Estimates, from a fitted model

Each compound, then its ML-estimated Debye temperature θ_D [K]
LiInPd2 intermetallic = 250
Pr2Al3Mo4C3 (praseodymium aluminum molybdenum carbide) = 410
TiZnCu2Sb2 (titanium zinc copper antimonide) = 290
Sc2Se3 = 300
Hf3GeC2 = 440
TaTi2 intermetallic = 200
La3Ga2Ni2N3 = 290
Tl0.98Se0.02 (thallium selenide) = 79
Re3Si5Sm2 = 350
Rb2Ba3Ca2InAs5 = 200
K3Cr2I9 (potassium chromium iodide) = 120
terbium(III) telluride [I-43d] = 200
CaY4O6 (calcium yttrium oxide) = 480
InPtSb = 220
Sn2HgAs2Pd = 190
H2C2IBr3 = 140
NdBe13 = 900
CaBNi = 400
Zr2GaSbCo2 [I-42d] = 360
YbAs2Rh2 = 270
Eu2BiPt2 = 170
Ba2I2Te = 140
CoAs0.92Pt0.08 [Pnma] = 380
TbPtIn4 intermetallic = 210